Estimates, from a fitted model

For each compound: ML-estimated highest phonon frequency [cm⁻¹]; ML-estimated modulus of rigidity [GPa]
Ni1.25Mg0.75InSbO6 = 730 79
CeV₃ = 290 26.4
Eu3B5Se12 = 690 19.2
CaMg₂Ga₂P₄ = 390 37.2
Cs₂NaMn(InNi)₆ = 290 21.3
Er1.9Y0.1Pb2O7 = 680 74
RbGa₂Fe = 280 18.2
WSF₆ = 830 7.0
CaRb₃F₅ = 320 15.8
Na₂RuF₆ = 600 18.2
Rb₀.₀₅Na₀.₉₅I = 130 8.3
CdLiSb = 230 24.2
ZnHg₂Te₃ (space group #9) = 180 17.1
Mg2Ga0.2B1.8O5 = 1400 70
Li₃Bi₂Br₉ = 260 8.6
NdIn₃B₄O₁₂ = 1300 53
Al6Zn5Cl28 = 500 6.6
Fe₀.₄₂Sr₀.₁Ti₁.₉S₄ = 410 40.2
AuSnTe₂ = 150 18.1
Zn₂SeO₄ = 820 22.6
Cs₃NaCr₂O₈ = 930 14.0
Lu2Se3 = 200 28.7
KPd = 220 10.2
Bi₁.₉Cr₀.₁O₃ (space group #206) = 660 29.5
Nd₃Mg₂V₃Si₂O₁₈ = 1000 54
AlAs₀.₈Sb₀.₂ (space group #216) = 380 39.8
CsZnN = 570 20.7
KSV₃O₁₁ (space group #14) = 1200 22.7
Zr₁.₀₁₀₄Hf₀.₀₀₉₇Si₀.₁₉₄₂Ge₀.₇₇₆₇As₀.₀₀₇₃O₄ (space group #88) = 830 95
Al₂ZnP₂Se₉ = 490 15.7
CaDySi = 270 39.8
CaZr(PbO₃)₃ = 680 58